Surrogate-model predictions

With surrogate HSE06, we obtain for a single Ti atom replacing Si paired with the Br_C substitutional defect at nearest-neighbour distance in 4H-SiC (P63mc) (remark: shallow levels aren't counted) a thermodynamic 0/-1 level above the valence band of 2.81 eV.
Calculations on a complex of Ta replacing a Hf atom and interstitial C in monoclinic HfO2 with ML-HSE06 yield a binding energy with the Fermi level at the host's own trapped hole's level of -0.8 eV.